Crystal & Symmetry & System & Method & Dissolution energy from the elemental solute [eV] \\
\hline
As & R-3m & dilute Ti solute & ML-r2SCAN+rVV10 & -0.3 \\